Machine-learning estimates for real and hypothetical materials (not calculations).

When intermetallic Ti2Mn2Pd (P42/mnm) is calculated with ML-r²SCAN, the localised surface plasmon Q factor (−ε1/ε2) for 633 nm light is 0.12.
We ran ML-r²SCAN on magnesium strontium nitride (MgSr2N2) (P-3m1) and found that its energy of the next conduction band above the lowest one is 2.40 eV.
We ran ML-r2SCAN+rVV10 shifted to the HSE06 gap on BaBrClO4 (Cm) and found that its long-wavelength birefringence is 0.164.
We ran ML-r²SCAN on La6Co9Ni2Ge12N9 (Cmcm) and found that its ρλ product along the best axis is 25.5 ×10⁻¹⁶ Ω m².